Estimates, from a fitted model

Columns: ML-estimated formation enthalpy [eV/atom]; ML-estimated modulus of compression [GPa]
STe: 0.00 17.0
Ga₂Na₃ (P4₂/mnm): -0.12 23.6
FeO₉V₃: -2.20 65
Os₆P₇: -0.45 254
O₃S₂Sb₂W: -1.16 40.9
Cl₆CuRb₄: -1.85 16.5
NiPt₃: -0.05 256
Al₂Ta₃ (Pnnm): -0.28 181